{"formula": "amorphous Co76Zr24 oxynitride with 85% N", "xc": "ML-DFT-r2SCAN", "remark": "a learned potential made the glass", "static relative permittivity": 20}
{"formula": "Hf3Sc9In3Ni2Pd", "sg": "P-62m", "xc": "ML-DFT-r2SCAN", "free-carrier plasma frequency [eV]": 2.3}
{"formula": "ScSb5O14", "sg": "P-1", "xc": "ML-DFT-r2SCAN", "formation enthalpy [eV atom⁻¹]": -1.8}
{"formula": "Ta0.58Si0.29Y0.1Sc0.03O1.113N0.742 glass", "xc": "an ML model of a learned potential", "density ρ [g/cm3]": 6.1}